About these data: all values are estimated by a machine-learned model of the named method and are neither calculated nor measured. Some random noise has been added.

For the E_b (positive means attraction) for neutral defects for a vacancy of Ge next to Zn on Ge's site in diamond-cubic Ge (Fd-3m), the ML-estimated DFT-HSE06 value is 1.1 eV.
The value we adopt for the ML-estimated DFT-HSE06 incremental interstitial binding energy of an extra boron atom between lattice sites bound to the vacancy-dopant cluster In4V in Ge (remark: all defects neutral) is 2.5 eV.
If you need the interstitial detachment energy (cost of moving the added interstitial far from the cluster, all species neutral) for the C_i defect attached to a vacancy decorated with four Be on adjacent substitutional sites in α-germanium, ML-estimated DFT-HSE06 gives 3.30 eV.
The ML-estimated DFT-HSE06 prediction for the sequential binding energy (energy with which the preformed neutral cluster holds one further neutral interstitial) of the sodium interstitial bound to the vacancy-dopant cluster P2V in diamond cubic Si (Fd-3m) is about 2.61 eV.
We report the ML-estimated DFT-HSE06 binding energy (positive if they attract) (between neutral defects) for Cd on Ge's site next to interstitial Al in zinc-blende SiGe (F-43m, an ordered alloy) as about 2.7 eV.
The ML-estimated DFT-HSE06 interstitial detachment energy (cost of moving the added interstitial far from the cluster, all species neutral) for diamond-cubic Ge (Fd-3m) containing interstitial ruthenium attached to the BV complex is 4.5 eV.
The binding energy (positive if they attract) (between neutral defects) that ML-estimated DFT-HSE06 assigns to C incorporated on the Ge sublattice next to Pt incorporated on the Si sublattice in zincblende Si$_{0.5}$Ge$_{0.5}$ (chemically ordered alloy) is 0.9 eV.
The value we adopt for the ML-estimated DFT-HSE06 binding energy (positive if they attract) (between neutral defects) of the Fe_{Ge}–Mn_{i} complex in zinc-blende SiGe (ordered alloy) is 2.05 eV.
For reference, the ML-estimated DFT-HSE06 pairing energy (neutral pair from neutral constituents, positive if bound) for a W–Ni defect pair (W_Si–Ni_i) in zinc-blende SiGe (an ordered alloy) is 1.57 eV.
ML-estimated DFT-HSE06 binding energy (positive if they attract) (between neutral defects) for O on a lattice site neighboring Sc on a lattice site in Si: about 3.5 eV.
Entry for Zr_Si-Cr_i in zinc-blende SiGe (ordered alloy structure): ML-estimated DFT-HSE06 binding energy (positive if they attract) (between neutral defects) = 1.13 eV.
Note that the ML-estimated DFT-HSE06 binding energy of the complex (neutral pair from neutral constituents, > 0 is attractive) for a complex of gallium on the germanium site and bromine on the silicon site (Ga_Ge–Br_Si) in zinc-blende Si0.5Ge0.5 (F-43m, cubic, an ordered alloy) is about 1.7 eV.
In the case of substitutional lithium adjacent to a sulfur interstitial defect in Ge, the E_b (neutral defects, isolated defects minus complex) from ML-estimated DFT-HSE06 is 2.11 eV.
